Estimated by a model fitted to DFT

Compound	Space group	System	Method	Remark	Result
WS2	P63/mmc	Br migration by the interstitial mechanism, bulk 2H, charge -1	ML-hybrid DFT (HSE06)	-	migration barrier 1.11 eV
cubic yttrium sesquioxide	-	Mo-for-Y substitution next to a P-for-Y substitution	surrogate hybrid DFT (HSE06)	-	binding energy of the complex (Fermi energy at the conduction band edge, > 0 is attractive) 0.4 eV
rhombohedral lanthanum aluminium oxide	-	In-for-La substitution next to an O vacancy defect	ML-hybrid DFT (HSE06)	-	binding energy of the complex ((In(La)–Vac(O))^{+1} formed from In(La)^{0} + Vac(O)^{+1}, > 0 is attractive) 0.27 eV
disilicon dinitride oxide (Si2N2O)	Cmc2_1, orthorhombic	Li-for-Si substitution next to a Li interstitial	ML-predicted hybrid DFT (HSE06)	-	binding energy of the complex (Fermi energy at the valence band edge, > 0 is attractive) 0.45 eV
monoclinic hafnium(IV) oxide	-	La-for-Hf substitution next to a N interstitial	surrogate hybrid DFT (HSE06)	shallow levels aren't counted	(+2/+1) thermodynamic transition level above the valence band edge 1.24 eV
beta-trisilicon tetranitride	-	Si on the N site next to a Sn-for-Si substitution	ML-predicted hybrid DFT (HSE06)	shallow levels aren't counted	(−1/−3) thermodynamic transition level above the valence band edge 4.99 eV
wurtzite zinc monoxide	-	Ru interstitial migration, +1 charge state	surrogate DFT (r2SCAN)	-	migration barrier 1 eV
alpha-Al2O3	R-3c	S on O's site next to interstitial Na	ML-hybrid DFT (HSE06)	-	binding energy of the complex ((S(O)–Na(i))^{+2} formed from S(O)^{+1} + Na(i)^{+1}, > 0 is attractive) -0.13 eV
4H-carborundum	-	Lu-for-Si substitution next to a P-for-C substitution	surrogate hybrid DFT (HSE06)	shallow levels aren't counted	(+1/0) thermodynamic transition level above the valence band edge 0.54 eV
ZrO2	P42/nmc	Ge migration by the vacancy mechanism, tetragonal, on Zr's site, paired with a vacancy of Zr, charge -4	surrogate DFT (r2SCAN)	-	migration barrier 2.88 eV
zinc-blende InP	F-43m	Be on In's site next to Ga on P's site	ML-hybrid DFT (HSE06)	-	binding energy of the complex ((Be(In)–Ga(P))^{+1} formed from Be(In)^{-1} + Ga(P)^{+2}, > 0 is attractive) 1.33 eV
wurtzite beryllium monoxide	P6_3mc, hexagonal	Be vacancy defect next to a Na interstitial	estimated hybrid DFT (HSE06)	shallow levels aren't counted	(0/−1) thermodynamic transition level above the valence band edge 1.68 eV
cubic gallium monoarsenide	-	C-for-As substitution next to a Fe-for-Ga substitution	ML-predicted hybrid DFT (HSE06)	-	binding energy of the complex ((C(As)–Fe(Ga))^{0} formed from C(As)^{-1} + Fe(Ga)^{0} + h⁺, > 0 is attractive) 0.05 eV
zinc blende Si0.5Ge0.5	F-43m, cubic	C-for-Ge substitution next to a C interstitial, an ordered alloy	ML-predicted hybrid DFT (HSE06)	-	binding energy of the complex ((C(Ge)–C(i))^{+1} formed from C(Ge)^{0} + C(i)^{+1}, > 0 is attractive) 1.33 eV
ordered Hf0.5Zr0.5O2	Pc, monoclinic	Be-for-Zr substitution next to a Hf vacancy defect, an ordered alloy	ML-predicted hybrid DFT (HSE06)	-	binding energy of the complex ((Be(Zr)–Vac(Hf))^{-4} formed from Be(Zr)^{-2} + Vac(Hf)^{-2}, > 0 is attractive) 0.43 eV
bixbyite In2O3	Ia-3	P on O's site next to Zn on In's site	ML-predicted hybrid DFT (HSE06)	-	binding energy of the complex ((P(O)–Zn(In))^{+2} formed from P(O)^{+3} + Zn(In)^{-1}, > 0 is attractive) 2.53 eV
magnesium monoxide (MgO)	Fm-3m, cubic	Y-for-Mg substitution next to a Zr-for-Mg substitution	ML-predicted hybrid DFT (HSE06)	-	binding energy of the complex (neutral defects, > 0 is attractive) 0.74 eV
A-lanthanum sesquioxide	-	Br-for-O substitution next to a Zn-for-La substitution	surrogate hybrid DFT (HSE06)	-	binding energy of the complex (neutral defects, > 0 is attractive) 5.34 eV
rutile TiO2	P42/mnm	interstitial C next to interstitial Cu	ML-estimated hybrid DFT (HSE06)	-	binding energy of the complex (neutral defects, > 0 is attractive) 0.86 eV
GeO2	P3121	Al migration by the interstitial mechanism, α-quartz, charge -1	ML-predicted hybrid DFT (HSE06)	-	migration barrier 1.89 eV
zircon (ZrSiO4)	-	C-for-Zr substitution next to a Ga-for-Zr substitution	ML-predicted hybrid DFT (HSE06)	shallow levels aren't counted	(−1/−3) thermodynamic transition level above the valence band edge 4.97 eV
elemental silicon-I	-	C interstitial next to a Li interstitial	surrogate hybrid DFT (HSE06)	shallow levels aren't counted	(+1/0) thermodynamic transition level above the valence band edge 0.52 eV
diamond-cubic Ge	Fd-3m	Ca on Ge's site next to Si on Ge's site	ML-predicted hybrid DFT (HSE06)	shallow levels aren't counted	(0/−2) thermodynamic transition level above the valence band edge 0.34 eV
wurtzite gallium mononitride	-	C-for-N substitution next to an I-for-N substitution	ML-estimated hybrid DFT (HSE06)	-	binding energy of the complex ((C(N)–I(N))^{+2} formed from C(N)^{0} + I(N)^{+2}, > 0 is attractive) 0.45 eV
cubic diamond (carbon)	-	Ge on a lattice site next to Pt on a lattice site	estimated hybrid DFT (HSE06)	-	binding energy of the complex ((Ge(C)–Pt(C))^{-2} formed from Ge(C)^{0} + Pt(C)^{-2}, > 0 is attractive) 0.05 eV
indium gallium zinc oxide (InGaZnO4)	P2/m, monoclinic	Ti-for-In substitution next to a Ga vacancy defect, an ordered alloy	ML-hybrid DFT (HSE06)	-	binding energy of the complex (Fermi energy at the valence band edge, > 0 is attractive) 0.27 eV
wurtzite aluminium nitride	P6_3mc, hexagonal	P-for-Al substitution next to a Zn-for-Al substitution	ML-estimated hybrid DFT (HSE06)	shallow levels aren't counted	(−1/−3) thermodynamic transition level above the valence band edge 5.41 eV
alpha-quartz SiO2	P3221	C on O's site next to interstitial Li	ML-hybrid DFT (HSE06)	shallow levels aren't counted	(+3/+2) thermodynamic transition level above the valence band edge 1.06 eV
boron nitride (BN)	F-43m, cubic	Li-for-B substitution next to a Fe interstitial	ML-hybrid DFT (HSE06)	-	binding energy of the complex ((Li(B)–Fe(i))^{+1} formed from Li(B)^{-1} + Fe(i)^{+2}, > 0 is attractive) 3.42 eV
zinc blende cadmium(II) telluride	-	F-for-Te substitution next to a Re-for-Cd substitution	surrogate hybrid DFT (HSE06)	-	binding energy of the complex (Fermi energy at the valence band edge, > 0 is attractive) -0.09 eV
bixbyite scandium sesquioxide	-	K-for-Sc substitution next to a Ti-for-Sc substitution	estimated hybrid DFT (HSE06)	shallow levels aren't counted	(+1/−1) thermodynamic transition level above the valence band edge 1.27 eV
cubic boron monoarsenide	F-43m, cubic	Sc-for-B substitution next to a H interstitial	ML-estimated hybrid DFT (HSE06)	-	binding energy of the complex ((Sc(B)–H(i))^{-1} formed from Sc(B)^{0} + H(i)^{-1}, > 0 is attractive) 0.41 eV